Approximate values from a learned model for known or invented materials:

Task: estimate the ML-r²SCAN result for V5Si2Ga (I4/mcm, No. 140).
Answer: lowest Drude plasma frequency 1.99 eV

Q: What does ML-r²SCAN give for Y2RuIrTi (Imm2)?
A: The lowest Drude plasma frequency is 2.62 eV.

Task: estimate the ML-r²SCAN result for H2V2Mn (I4/mmm, No. 139).
Answer: lowest Drude plasma frequency 2.80 eV

Q: What does ML-r²SCAN give for La2PtAuSc4 (Amm2, No. 38)?
A: The lowest Drude plasma frequency is 1.69 eV.

Q: What does ML-r²SCAN give for Pd14SnAl (R3m, No. 160)?
A: The lowest Drude plasma frequency is 3.51 eV.

Task: estimate the ML-r²SCAN result for TiV2Mo2 (P-1, No. 2).
Answer: lowest Drude plasma frequency 3.73 eV

Task: estimate the ML-r2SCAN+U result for CsCr2ZrO8 (P-3m1, No. 164).
Answer: lowest Drude plasma frequency 0.30 eV

Task: estimate the ML-r²SCAN result for Sc2PtSi6 (Cmmm).
Answer: lowest Drude plasma frequency 2.53 eV